Estimated by a model fitted to DFT

compound	space group	system	theory	result
m-hafnium oxide	-	Ba–P defect pair (Ba_{Hf}–P_{O})	ML-estimated HSE06	E_bind (Ba_{Hf}²⁻ + P_{O}⁵⁺ -> (Ba_{Hf}-P_{O})³⁺, positive = bound) 4.19 eV
theta-alumina	C2/m	Mn–Si defect pair (Mn_{Al}–Si_{Al})	surrogate HSE06	E_bind (Mn_{Al}¹⁺ + Si_{Al}¹⁺ -> (Mn_{Al}-Si_{Al})²⁺, positive = bound) -0.43 eV
alpha-quartz germanium dioxide	-	Al–Cd defect pair (Al_{Ge}–Cd_{Ge})	ML-estimated HSE06	E_bind (Al_{Ge}¹⁻ + Cd_{Ge}²⁻ -> (Al_{Ge}-Cd_{Ge})³⁻, positive = bound) -1.51 eV
wurtzite GaN	P63mc	Cu on Ga's site next to Mg on Ga's site	ML-HSE06	E_bind (Cu_{Ga}⁰ + Mg_{Ga}¹⁻ -> (Cu_{Ga}-Mg_{Ga})¹⁻, positive = bound) 0.13 eV
silicon	-	Ag–Fe defect pair (Ag_{Si}–Fe_{i})	ML-HSE06	E_bind (Ag_{Si}⁰ + Fe_{i}⁰ -> (Ag_{Si}-Fe_{i})⁰, positive = bound) 1.07 eV
4H-silicon carbide	P63mc	H–Ni defect pair (H_{i}–Ni_{i})	ML-estimated HSE06	E_bind (neutral defects, positive = bound) 1.13 eV
beta-silicon nitride	-	Ge–Nb defect pair (Ge_{Si}–Nb_{Si})	surrogate HSE06	E_bind (Ge_{Si}²⁻ + Nb_{Si}⁰ -> (Ge_{Si}-Nb_{Si})²⁻, positive = bound) 0.91 eV
monoclinic zirconia	-	Si–Sn defect pair (Si_{O}–Sn_{Zr})	surrogate HSE06	E_bind (Si_{O}⁴⁺ + Sn_{Zr}⁰ -> (Si_{O}-Sn_{Zr})⁴⁺, positive = bound) 1.2 eV